Surrogate-model predictions.

According to ML-r2SCAN+rVV10, MgZnHg₂Se₂S₂ (Cc) (T/K = 300) has a percent of lattice heat conduction due to interband phonon tunneling of 15.8.
At the ML-r²SCAN level, Ca3GaP3 (Cmcm) (at 300 K) shows a percent of lattice heat conduction due to interband phonon tunneling of 9.5.
At the ML-r2SCAN+rVV10 level, LiGaSeS (Cc) (at 300 K) shows a percent of lattice heat conduction due to interband phonon tunneling of 0.7.
At the ML-r²SCAN level, CsKAsPO₆ (Imm2) (T/K = 300) shows a percent of lattice heat conduction due to interband phonon tunneling of 34.4.
At the ML-r2SCAN+rVV10 level, Bi₂Te₂Se (P2₁/m) (T/K = 300) shows a percent of lattice heat conduction due to interband phonon tunneling of 24.0.
According to ML-r²SCAN, Mg₂Sc₃Ti₃BeAl₃O₁₈ (P2₁/c) (T/K = 300) has a percent of lattice heat conduction due to interband phonon tunneling of 10.9.
At the ML-r2SCAN+rVV10 level, KScTe₂ (R3̄m) (T/K = 300) shows a percent of lattice heat conduction due to interband phonon tunneling of 2.7.
At the ML-r2SCAN+U level, GaScO₃ (R3c) (T/K = 300) shows a percent of lattice heat conduction due to interband phonon tunneling of 5.1.